Compound, Symmetry, System, Method, Remark, Result
orthorhombic HfTi (011), Cmcm, -, ML-r2SCAN, -, surface energy 2.01 J m⁻²
monoclinic Y2CuGdN6, P21/c, -, ML-r²SCAN+U and HSE06, -, static εr 22.7
tetragonal Ba3Y2O6, I4/mmm, S at the O position (S_O), "an ML model of the study of a defect (r²SCAN, against HSE06's band edges)", further charges may be stable, "formation energy of the defect with the Fermi level at mid-gap, under growth conditions that favour it 1.45 eV"
amorphous Ge30Sb13Ga15Se34Te8, -, -, ML-HSE06, a learned potential made the glass, estimated Eg excluding tail states 1.63 eV
ML ZrSe2 supported on Ag(100), -, -, ML-r²SCAN+rVV10 with HSE06 band edges, this method failed a lab check, Schottky barrier height for electrons 0.23 eV
Ta6S, Fddd, (013) surface, ML-PBEsol, -, work function Φ 4.09 eV
monoclinic CaRu2In2, C2/m, -, ML-r2SCAN, -, formation energy per atom -0.15 eV atom⁻¹
monoclinic BaIn2O4, P21/c, Na at the Ba position (Na_Ba), ML-r²SCAN with HSE06 band edges, further charges may be stable, transition level ε(−/0) measured from the VBM 0.74 eV